Machine-learning estimates, not calculations

RbCaF3 (100)/BeO (10-10) interface; surrogate r²SCAN+rVV10; work of separation: 1.29 J/m²